Properties predicted by machine learning for real and hypothetical materials

crystal & space group & functional & direct absorption at 589 nm [per μm] \\
\hline
KLi$_{6}$TaO$_{6}$ & #166 & ML-r2SCAN shifted to the HSE06 gap & 0.0 \\